Values estimated by a neural network for real and hypothetical materials (not calculations).

Sn (I41/amd), dilute Al solute by ML-r2SCAN -> heat of solution ΔH_sol from the pure element 0.38 eV
Re (P63/mmc), dilute Ru solute by ML-r2SCAN -> heat of solution ΔH_sol from the pure element -0.37 eV
Cu (Fm-3m), dilute Mg solute by ML-r2SCAN -> heat of solution ΔH_sol from the pure element 0.07 eV
zirconium (P63/mmc), Ag in dilute solid solution by ML-r2SCAN -> heat of solution ΔH_sol from the pure element 0.29 eV
palladium (Fm-3m), Sb in dilute solid solution by ML-r2SCAN -> heat of solution ΔH_sol from the pure element -1.73 eV
body-centered cubic molybdenum, Ba in dilute solid solution by ML-r2SCAN -> heat of solution ΔH_sol from the pure element 6.23 eV
fcc gallium, Sr in dilute solid solution by ML-r2SCAN -> heat of solution ΔH_sol from the pure element 0.17 eV
barium (Fd-3m), Ni in dilute solid solution by ML-r2SCAN -> heat of solution ΔH_sol from the pure element 0.82 eV